{"formula": "Tl(0001)/rock salt-type CaO(001) interface", "xc": "ML-r2SCAN+rVV10", "remark": "this method failed a lab check", "work of separation [J/m²]": 0.51}
{"formula": "CuAu(101) on La2SiO5(100) (X1 oxyorthosilicate structure)", "xc": "ML-r2SCAN+rVV10", "remark": "this method failed a lab check", "work of separation [J/m²]": 0.89}